Surrogate-model predictions

estimated hybrid DFT (HSE06) run on bixbyite In2O3 [Ia-3, #206], (C_i–Fe_i) defect complex (remark: shallow levels aren't counted) finished: (4+/6+) level relative to the valence band maximum = 0.98 eV
ML-estimated hybrid DFT (HSE06) run on monoclinic HfO2 [P21/c, #14], (K_Hf–V_Hf) defect complex (remark: shallow levels aren't counted) finished: (3-/-) level relative to the valence band maximum = 2.04 eV
ML-hybrid DFT (HSE06) run on wurtzite GaN [P63mc], Ti on Ga's site next to interstitial F (remark: shallow levels aren't counted) finished: (0/+) level relative to the valence band maximum = 0.25 eV
ML-predicted hybrid DFT (HSE06) run on alpha-Al2O3 [R-3c, #167], (Be_Al–C_Al) defect complex (remark: shallow levels aren't counted) finished: (+/2+) level relative to the valence band maximum = 0.84 eV
estimated hybrid DFT (HSE06) run on diamond-cubic Ge [Fd-3m, #227], (Bi_Ge–Mn_i) defect complex (remark: shallow levels aren't counted) finished: (0/+) level relative to the valence band maximum = 0.64 eV
ML-predicted hybrid DFT (HSE06) run on Si-I, complex formed by interstitial H and interstitial vanadium (remark: shallow levels aren't counted) finished: (0/+) level relative to the valence band maximum = 0.65 eV
estimated hybrid DFT (HSE06) run on Cu2O [Pn-3m], Cl on O's site next to interstitial Cl (remark: shallow levels aren't counted) finished: (+/2+) level relative to the valence band maximum = 0.17 eV
ML-predicted hybrid DFT (HSE06) run on HfZrO4 [Pc], Cu on Zr's site next to Li on Hf's site, an ordered alloy (remark: shallow levels aren't counted) finished: (0/+) level relative to the valence band maximum = 0.6 eV
ML-predicted hybrid DFT (HSE06) run on beta-Ga2O3 [C2/m, #12], (Be_Ga–Mn_i) defect complex (remark: shallow levels aren't counted) finished: (+/2+) level relative to the valence band maximum = 2.06 eV
ML-estimated hybrid DFT (HSE06) run on C [Fd-3m, #227], (Si_C–C_i) defect complex (remark: shallow levels aren't counted) finished: (-/0) level relative to the valence band maximum = 3.33 eV
estimated hybrid DFT (HSE06) run on wurtzite AlN [P63mc], Fe on Al's site next to Si on Al's site (remark: shallow levels aren't counted) finished: (0/+) level relative to the valence band maximum = 2.74 eV
estimated hybrid DFT (HSE06) run on zinc-blende CdTe [F-43m], Fe on Cd's site next to Ti on Cd's site (remark: shallow levels aren't counted) finished: (0/+) level relative to the valence band maximum = 0.85 eV
ML-estimated hybrid DFT (HSE06) run on B1 MgO, (Br_O–C_Mg) defect complex (remark: shallow levels aren't counted) finished: (0/+) level relative to the valence band maximum = 4.9 eV
estimated hybrid DFT (HSE06) run on beta-Si3N4, (Na_Si–Sn_Si) defect complex (remark: shallow levels aren't counted) finished: (-/0) level relative to the valence band maximum = 0.94 eV
ML-estimated hybrid DFT (HSE06) run on 4H-SiC, (Sn_C–Ti_Si) defect complex (remark: shallow levels aren't counted) finished: (0/+) level relative to the valence band maximum = 0.87 eV
ML-estimated hybrid DFT (HSE06) run on 2H-MoS2, (Y_Mo–H_i) defect complex (remark: shallow levels aren't counted) finished: (-/0) level relative to the valence band maximum = 0.25 eV
surrogate hybrid DFT (HSE06) run on α-quartz SiO2 [P3221], Zr on Si's site next to interstitial vanadium (V, which isn't a vacancy) (remark: shallow levels aren't counted) finished: (-/0) level relative to the valence band maximum = 6.39 eV
ML-estimated hybrid DFT (HSE06) run on fluorite CaF2, (O_F–V_F) defect complex (remark: shallow levels aren't counted) finished: (-/0) level relative to the valence band maximum = 8.58 eV
ML-hybrid DFT (HSE06) run on hexagonal La2O3 [P-3m1, #164], (C_La–Sc_La) defect complex (remark: shallow levels aren't counted) finished: (3+/4+) level relative to the valence band maximum = 0.32 eV
ML-estimated hybrid DFT (HSE06) run on wurtzite ZnO [P63mc, #186], (H_i–N_i) defect complex (remark: shallow levels aren't counted) finished: (+/2+) level relative to the valence band maximum = 0.34 eV
ML-estimated hybrid DFT (HSE06) run on tungstenite (WS2) [P63/mmc, #194], (Hf_W–N_S) defect complex (remark: shallow levels aren't counted) finished: (3-/2-) level relative to the valence band maximum = 1.34 eV
ML-predicted hybrid DFT (HSE06) run on monoclinic ZrO2 [P21/c, #14], (As_O–Hf_Zr) defect complex (remark: shallow levels aren't counted) finished: (-/+) level relative to the valence band maximum = 2.45 eV
ML-hybrid DFT (HSE06) run on zinc-blende SiGe [F-43m], F on Si's site next to interstitial H, an ordered alloy (remark: shallow levels aren't counted) finished: (0/2+) level relative to the valence band maximum = 0.44 eV
ML-estimated hybrid DFT (HSE06) run on alpha-quartz GeO2 [P3121], Li on Ge's site next to a vacancy of O (remark: shallow levels aren't counted) finished: (+/2+) level relative to the valence band maximum = 0.46 eV